Estimated by a model fitted to DFT

With ML-HSE06, we obtain for the In_Sn-Sr_Sn complex in alpha-SnO an energy gain upon In_Sn(-1) + Sr_Sn(0) + h⁺ → In_Sn–Sr_Sn(0) of 0.09 eV. With surrogate HSE06, we obtain for a complex of indium on the aluminum site and substitutional zirconium on the aluminum sublattice in wurtzite AlN a charge-neutral pair binding energy of 0.08 eV. Calculations on Hf on La's site next to W on Al's site in rhombohedral LaAlO3 with ML-HSE06 yield a binding energy of the complex formed via Hf_La(+1) + W_Al(0) → Hf_La–W_Al(+1) of 0.27 eV. Calculations on one Sn atom in place of a host Si atom directly beside the Si monovacancy in 4H-SiC with surrogate HSE06 yield a binding energy for Sn_Si(0) + v_Si(0) → Sn_Si–v_Si(0) of 0.15 eV. With ML-HSE06, we obtain for a Li_Ge substitution paired with Si in place of one Ge atom in rutile GeO2 (P42/mnm) a binding energy evaluated at the valence band's top of 0.43 eV. With ML-HSE06, we obtain for O at an interstitial site immediately neighbouring the Cu_i defect in α-quartz SiO2 (P3221) a neutral complex dissociation energy of 4.77 eV. With estimated HSE06, we obtain for the Ni interstitial as a nearest neighbour of a single O atom replacing Ti in anatase TiO2 (I41/amd) a binding energy (positive if they attract) (O_Ti(-2) + Ni_i(+1) → O_Ti–Ni_i(-1)) of 1.82 eV. Calculations on a complex of a Te_C substitution and interstitial chlorine in cubic diamond (C) with ML-HSE06 yield a pair binding energy for a Fermi level at the valence band's top of -1.86 eV.